However they are worded, all statements below give machine-learned estimates of the named method's results, not calculations or measurements. Some random noise has been added.

Within estimated r2SCAN, the relaxed work of adhesion for Ru(0001) on Fe2P-type Pd2Si(11-21) with 13.2 B atoms per square nanometre between them (remark: not checked against measurements) comes to 2.65 J/m².
With the estimated r2SCAN+rVV10 functional, the relaxed separation energy per unit area for the Au(001)/MnP-type NiSi(011) interface with 8.1 atoms of N per square nanometre (remark: this method has passed no lab check, and failed one on pairs that react) works out to 1.6 J/m².
Here the relaxed separation work (lower of the values for leaving the impurity on the film or on the substrate) for In(101) on NiSi2(110) (fluorite structure) with 6.8e14 atoms/cm² of S trapped beneath the film (remark: not checked against measurements) is given by estimated r2SCAN as 0.3 J/m2.
If you need the work of separation after relaxation for Ni(111) in contact with Hf-ended orthorhombic perovskite-type SrHfO3(101) across an interface containing a sheet density of 9.0e14 Cl atoms per cm² (remark: not checked against measurements), estimated r2SCAN gives 0.24 J/m².
[estimated r2SCAN] The work of separation (relaxed separated slabs minus the joined interface, per unit area, with the impurity on its preferred side) for O-ended PtCoO2(0001) (delafossite structure) coated with Tl(0001), with 1.2e15 Mg atoms per square centimetre at the boundary (remark: not checked against measurements) is about 1.3 J/m2.
Using estimated r2SCAN+rVV10, we find that the interfacial work of separation (both surfaces relaxed, impurity retained by the one that binds it more strongly) for the interface between Au(111) and SnO2(110) (rutile structure) containing C at an areal density of 9.3 nm^-2 (remark: this method failed a lab check: a work of adhesion's change between two substrates) is about 0.4 J/m2.
With the estimated r2SCAN+rVV10 functional, the relaxed work of separation (cost per unit area of detaching the film, with the impurity on the more favourable face) for the Al(001)/β-gallia-type Ga2O3(010) boundary decorated with Mg at an areal density of 8.0 nm^-2 (remark: this method failed a lab check: a work of adhesion's change between two substrates) works out to 1.7 J/m2.
The relaxed separation work that estimated r2SCAN+rVV10 assigns to an interface holding Cl at 0.50 monolayer coverage between Ta(110) and rock salt-type NaCl(001) (remark: this method failed a lab check: a work of adhesion's change between two substrates) is 0.42 J/m².
Within the estimated r2SCAN+rVV10 approximation, the interfacial work of separation (both surfaces relaxed, impurity retained by the one that binds it more strongly) for an interface holding 7.1e14 Si atoms per square centimetre between Ru(0001) and TaN(10-10) (tungsten carbide structure) (remark: this method has passed no lab check, and failed one on pairs that react) takes the value 2.9 J/m2.
The estimated r2SCAN value of the relaxed work of separation (cost per unit area of detaching the film, with the impurity on the more favourable face) for the Ni(001)/HfO2(-111) (baddeleyite structure) interface after the addition of 0.29 ML of Mn (remark: not checked against measurements) is about 1.2 J/m2.
This section concerns Na(110) on LaAlO3(10-10) (rhombohedral perovskite structure) with 1.1e15 B atoms per square centimetre between them (remark: not checked against measurements), whose film-substrate work of separation (including relaxation, with the impurity remaining on the surface where it is more stable) in estimated r2SCAN is about 1.2 J/m2.
The predicted work of adhesion (energy per area to part the interface into relaxed surfaces, leaving the impurity where the energy is lower) for the Pt(001)/IrO2(100) (rutile structure) junction incorporating 9.4 S atoms per square nanometre (remark: not checked against measurements), using estimated r2SCAN, is about 0.60 J/m2.
Using estimated r2SCAN+rVV10, we find that the relaxed separation energy per unit area for Pt(111) bonded to B-ended aluminium diboride-type TiB2(0001) with a sheet density of 1.3e15 Mg atoms per cm² in between (remark: this method has passed no lab check, and failed one on pairs that react) is 5.06 J/m².
Question: For Ni(001) on VC(001) (rock salt structure) with 7.8 atoms/nm² of F where the two meet (remark: this method has passed no lab check, and failed one on pairs that react), what is the relaxed adhesion energy (work per area to split the interface, minimized over which surface keeps the impurity) in estimated r2SCAN+rVV10? Answer: about 1.59 J/m².
The film-substrate work of separation (including relaxation, with the impurity remaining on the surface where it is more stable) obtained with estimated r2SCAN+rVV10 for the interface between Ru(0001) and BaSO4(100) (baryte structure) containing 1.0e15 atoms/cm² of F (remark: this method failed a lab check: a work of adhesion's change between two substrates) is 0.9 J/m2.
With exchange and correlation described by estimated r2SCAN+rVV10, the work of separation (relaxed separated slabs minus the joined interface, per unit area, with the impurity on its preferred side) for an overlayer of Na(110) on ruthenium diboride-type OsB2(110) with N at a coverage of 0.44 ML at the buried interface (remark: this method has passed no lab check, and failed one on pairs that react) is 2.2 J/m².
In estimated r2SCAN, the relaxed work of separation (cost per unit area of detaching the film, with the impurity on the more favourable face) associated with Sr(111) bonded to W2B(101) (CuAl2 structure) with O at a coverage of 1.12 ML in between (remark: not checked against measurements) is 1.2 J/m².
